Neural-network predictions for materials that may not exist (not first-principles results):

crystal, space group, functional, imaginary part of the relative permittivity at 633 nm
Y₃Ni₄Si₂, C2/m, ML-r2SCAN meta-GGA, 15.7